| Compound | Symmetry | Case | Method | Remark | Result |
|---|---|---|---|---|---|
| CsLa(SO4)2·H2O | P3121 | - | ML-r2SCAN | - | hole mass 17.0 m_e |
| Sb | R-3m | dilute Sn solute | ML-r²SCAN+rVV10 | - | solution energy relative to the elemental solute 0.05 eV |
| Al0.5Ga0.5Sb/InP interface, pseudomorphic on InAs0.9375Sb0.0625(001) | - | - | ML-HSE06+SOC | this method failed a lab check | electron barrier from Al0.5Ga0.5Sb into InP -0.86 eV |
| Mo2AgCa4PO11 | Cc | - | ML-HSE06 | - | high-frequency relative permittivity 3.82 |
| β-Al0.25In0.5Ga1.25O3/β-AlGaO3 on β-Al0.75In0.5Ga0.75O3(−201) | - | - | an ML model of a dielectric-dependent hybrid+SOC | this method failed a lab check | hole barrier from β-Al0.25In0.5Ga1.25O3 into β-AlGaO3 0.42 eV |
| amorphous Ge/Te-doped ZrO2 (7 cation % Ge and 5 cation % Te) | - | - | ML-r²SCAN with HSE06's shift | a learned potential made the glass; this method failed a lab check | estimated Tauc gap 4.77 eV |
| Ca2SrBa3Te6 | C2/m | (100) slab, from the bulk band edges | ML-HSE06 | - | ionization potential (IP) 4.79 eV |
| CrPaZrO6 | P-31c | - | ML-r²SCAN+U+rVV10 | - | shear modulus G 83 GPa |
| Co4Si | I4/m | (121) surface | ML-r2SCAN | - | electron work function 4.93 eV |
| Au(111) on a Ca-terminated CaTiO3(010) substrate | - | - | ML-r²SCAN+rVV10 with HSE06 band edges | - | electron Schottky barrier 2.15 eV |
| Zr3As2Se4 | Immm | - | ML-r²SCAN+D4 | - | bulk modulus B_0 87 GPa |
| amorphous SiO2/HfO2 stack with an oxide layer whose cations are 50% silver and 50% zirconium | - | - | ML-r2SCAN | a learned potential made the glass; this method failed a lab check; the HfO2 is largely crystalline | threshold voltage shift -0.677 V |